These calculated values have been blurred a little, so none is exact

4H-SiC, one N atom in an interstitial position adjacent to one O atom in an interstitial position
functional: approximate HSE06
remark: N_i–O_i can rearrange into a lower defect; N_i can rearrange into a lower defect
fixed-charge binding energy (q = +2): 2.56 eV